Approximate values from a learned model for possibly hypothetical materials (not first-principles results)

We ran ML-r2SCAN on copper germanate (10-14) (R-3c) and found that its ionization energy is 6.8 eV.
We ran ML-r2SCAN+rVV10 on WB2O6 (001) (C2/c) and found that its ionization energy is 8.4 eV.